At the ML-DFT-HSE06 level, ZnNiTiO4 (P4122) shows an estimated band gap of 3.92 eV. According to ML-r2SCAN and r2SCAN+rVV10, CaAc₂ZrTe₆ (P2₁/c) has a static permittivity of 21.6. According to ML-r2SCAN+rVV10, glassy Ge₀.₆₁Sb₀.₃₃Te₀.₀₆ (remark: a learned potential made the glass) has a Young's modulus of 51.6 GPa. At the ML-r2SCAN+rVV10 level, the trigonal La₂O₃(0001)/wolframite InNbO₄(010) interface (remark: this method failed a lab check) shows a work of separation of 1.54 J/m². At the ML-DFT-r2SCAN level, Hf₁₅Sc₅Si₈Sb₈ (R-3m) shows a shear modulus of 72 GPa. According to ML-DFT-r2SCAN, BaHf6N9 (Cm) has an energy of formation of -1.69 eV/atom. According to ML-r2SCAN+rVV10, the orthorhombic LaYO₃(100)/rhombohedral CdCN₂(01-12) interface, lattice match 2 (remark: this method failed a lab check) has a work of separation of 1.11 J/m². At the ML-r2SCAN with HSE06 band edges level, Cr on Ba's site in BaCr2O7 (P21) (remark: further charges may be stable) shows a transition level above valence band (0/-1) of 3.39 eV. According to ML-DFT-r2SCAN, Si₃₀BC₂₈N(10-10) surface (P3) has an ionization energy of 5.13 eV. According to ML-DFT-r2SCAN, the neutral manganese vacancy in Zr₂MnSb₃ (P-4m2) (at the Mn-rich extreme) has a defect formation energy of 0.49 eV. According to ML-r2SCAN with hybrid band edges, an a-Nd₀.₆In₀.₄O₁.₅ gate dielectric on GaN (remark: a learned potential made the glass; this method failed a lab check; 4f levels left out) has an electron barrier of -0.08 eV. At the ML-r2SCAN+rVV10 level, ML GaSe supported on W(100) shows a unrelaxed work of separation of 4.58 J/m². According to ML-DFT-r2SCAN, Li₇Hf₇Cu₇Sb₂Se₂₄ (Pnma) has a bulk modulus of 48.8 GPa. According to ML-r2SCAN+rVV10 with HSE06 band edges, monoclinic AlGa₃N₄(010) [wurtzite (11-20)] with a trigonal Ta₂C(0001) overlayer (remark: this method failed a lab check) has an electron barrier of 1.05 eV. At the ML-HSE06 + SOC level, the InGaAs (75% In)/GaAsSb (93.75% Sb) heterojunction on a (001) InP substrate (remark: this method failed a lab check) shows an electron barrier from the first layer into the second of 0.94 eV. At the ML-DFT-r2SCAN level, glassy Ga₀.₀₉Ge₀.₃₆Te₀.₁₉S₀.₃₆ (remark: a learned potential made the glass) shows a static dielectric constant of 17.7. At the ML-r2SCAN+rVV10 with HSE06 band edges level, the sulfur self-interstitial in Li₂EuSiS₄ (I-42m) (under the most favorable growth conditions for the defect) (remark: further charges may be stable) shows a formation energy with Fermi level in mid gap of 1.99 eV. According to ML-r2SCAN+rVV10, BaBiAs (P2₁/m) has an estimated band gap of 0.00 eV. At the ML-DFT-r2SCAN level, Zr3Ta on amorphous HfO2 (remark: a learned potential made the glass) shows a unrelaxed work of separation of 3.68 J/m². According to ML-DFT-r2SCAN, the SiGe(100)–Sc₅Si₃ interface has an interface energy of 0.57 J/m². At the ML-r2SCAN+rVV10 with HSE06 band edges level, cubic MgAl₂O₄(100) with a cubic CoGa(110) overlayer (remark: this method failed a lab check) shows an electron barrier of 3.17 eV. According to ML-r2SCAN+rVV10, bilayer PbAs2S4 (remark: this method failed a lab check) has a work of separation of 0.296 J/m². At the ML-DFT-HSE06 level, TaNb₂N₅ (Cmc2₁) shows an electronic permittivity of 9.3. At the ML-DFT-r2SCAN level, Zn₃TiO₅ (C2/m) shows an estimated band gap of 2.17 eV.